Output of a DFT surrogate for known or invented materials.

We ran ML-r²SCAN on orthorhombic Sm<sub>5</sub>Mn<sub>3</sub>Pd<sub>12</sub>Au in Amm2, No. 38 and found that its formation energy from the elements is -0.8 eV/atom. We ran ML-r²SCAN on tetragonal Lu<sub>4</sub>Ta<sub>8</sub>Zn<sub>2</sub>InGa<sub>3</sub>C<sub>6</sub> in P4/nmm, No. 129 and found that its formation energy from the elements is -0.6 eV/atom. When monoclinic ZnInGa<sub>2</sub> in P2<sub>1</sub>/m, No. 11 is calculated with ML-r²SCAN, the formation energy from the elements is 0.1 eV/atom. When hexagonal Zr<sub>6</sub>AuBi<sub>2</sub> in P-62m, No. 189 is calculated with ML-r²SCAN, the formation energy from the elements is -0.5 eV/atom.